{"compound": "Nd3MnGaS7", "space_group": "P63", "method": "ML-r2SCAN+rVV10", "energy separation between the two highest valence bands [eV]": 0.00}
{"compound": "Y4GePSe2", "space_group": "P2/m", "method": "ML-DFT (r2SCAN)", "mean atomic volume [Å³/atom]": 24}
{"compound": "CaZr3Co2Sb2P2", "space_group": "I4/mmm", "method": "ML-DFT (r2SCAN)", "lowest of the three principal unscreened plasma energies [eV]": 1.2}
{"compound": "Ag2PtBr3Cl", "space_group": "Amm2", "method": "ML-r2SCAN+rVV10", "energy distance from the lowest conduction band to the next [eV]": 2.4}
{"compound": "cubic RuAl (110) on a monoclinic HfS3 (001) substrate", "method": "ML-r2SCAN+rVV10 with HSE06 band edges", "remark": "this method failed a lab check", "φ_Bp [eV]": 1.7}
{"compound": "AcSe", "space_group": "Fm-3m", "method": "ML-DFT (r2SCAN)", "vibrational Helmholtz energy A_vib at 600 K [meV atom⁻¹]": -231}
{"compound": "orthorhombic CaZrO3 (001)/monoclinic ScAl3N4 (010) [wurtzite (11-20)] heterostructure", "method": "ML-r2SCAN+rVV10 with HSE06 band edges", "barrier height for electrons going from ScAl3N4 to CaZrO3 [eV]": -0.9}
{"compound": "orthorhombic HfSi (001) on a trigonal ZrS2 (0001) substrate", "method": "ML-r2SCAN+rVV10 with HSE06 band edges", "remark": "this method failed a lab check", "φ_Bp [eV]": 1.4}
{"compound": "CuAu6In2", "space_group": "P42/mnm", "method": "ML-DFT (r2SCAN)", "Debye temperature θ_D [K]": 143}
{"compound": "SrSmSi2", "space_group": "Pmc21", "method": "ML-DFT (r2SCAN)", "spectral position of the reflectivity minimum [nm]": 581}
{"compound": "RaGa2O4", "space_group": "Cmc21", "method": "ML-DFT (r2SCAN)", "maximum longitudinal piezoelectric voltage coefficient [mV m/N]": 77}
{"compound": "Ca2ZnBiSb", "space_group": "Cmc21", "method": "ML-r2SCAN+rVV10", "longitudinal sound velocity [km/s]": 3.7}
{"compound": "CdInPtO4", "space_group": "P-3", "method": "ML-r2SCAN+U", "density ρ [g/cm³]": 8.5}
{"compound": "Cs2KH3O6", "space_group": "P21", "method": "ML-r2SCANh, of the electrons alone, at long wavelengths", "index of refraction (n)": 1.53}
{"compound": "Zn10Gd4O3", "space_group": "I4/mmm", "method": "ML-r2SCAN+rVV10", "E_coh with spin-orbit coupling [eV/atom]": 3.6}
{"compound": "Sm8Se9S3", "space_group": "P-1", "method": "ML-r2SCAN+rVV10 and r2SCAN", "integrated intensity of the strongest infrared absorption band [km/mol]": 1218}